Properties predicted by machine learning for possibly hypothetical materials (not simulated directly).

| compound | space group | theory | Re(ε) at 633 nm |
|---|---|---|---|
| Ti-In-Fe-Co compound TiIn₄Fe₉Co₁₂ | No. 74 | ML-r2SCAN | 0 |
| K-Zr-Ni-Pt compound KZr₂Ni₃Pt₃ | No. 162 | ML-r2SCAN | 5 |